Estimated by a model fitted to DFT

At the surrogate HSE06 level, Ag_Zn-V_Zn in wurtzite ZnO [P6_3mc] (remark: shallow levels aren't counted) shows an E(-/2-) - E_VBM of 1.22 eV.
According to ML-estimated HSE06, V_N-V_N in wurtzite AlN [P6_3mc] (remark: shallow levels aren't counted) has an E(2+/+) - E_VBM of 3.36 eV.
According to ML-estimated HSE06, P_Si-Se_Si in zinc-blende Si0.5Ge0.5 [F-43m] (ordered mixed crystal) (remark: shallow levels aren't counted) has a donor ionization energy (+/0) of 0.08 eV.
According to ML-estimated HSE06, Mn_Si-Na_i in Si2N2O [Cmc2_1] (remark: shallow levels aren't counted) has an E(-/3-) - E_VBM of 6.51 eV.
According to estimated HSE06, Mg_Al-Mo_Al in alpha-Al2O3 [R-3c] (remark: shallow levels aren't counted) has an E(2+/+) - E_VBM of 2.05 eV.
At the ML-HSE06 level, F_O-O_i in α-quartz SiO2 [P3_221] shows an E_bind for (F_O-O_i)^{-} from F_O^{+} + O_i^{2-} (isolated defects minus complex) of 5.5 eV.
At the ML-estimated r²SCAN level, Br migration by the interstitial mechanism in La2O3 [P-3m1] (hexagonal, charge -1) shows a migration barrier of 0.84 eV.
At the estimated HSE06 level, As_Si-Y_Si in HfSiO4 [I4_1/amd] shows an E_bind for neutral defects (isolated defects minus complex) of 4.69 eV.